* CdGeAs2 (I-42d): ML-r2SCAN+rVV10 (remark: without LO-TO splitting) highest Γ-point phonon frequency 269 1/cm